Q: What does ML-r²SCAN give for Zr7FeAl7As8H (Pm)?
A: The estimated bandgap is 0.00 eV.